Surrogate-model predictions for materials that may not exist:

Q: What does ML-r2SCAN+rVV10 with HSE06 band edges give for LaSF(001)/BaB₂O₄(112̄0)?
A: The valence offset (film less substrate) is 1.46 eV.

Q: What does ML-r2SCAN+rVV10 with HSE06 band edges give for AlGaAs₂(100) [zincblende (110)]/Lu₂Ti₂O₇(100)?
A: The valence offset (film less substrate) is 3.04 eV.

Q: What does ML-r2SCAN+rVV10 with HSE06 band edges give for YNiBi(110)/Cu₂SiSe₃(010)?
A: The valence offset (film less substrate) is 0.76 eV.

Q: What does ML-r2SCAN+rVV10 with HSE06 band edges give for I4/mmm Sr3Ti2O7(001) on R-3 ZnPdF6(0001)?
A: The valence offset (film less substrate) is 2.67 eV.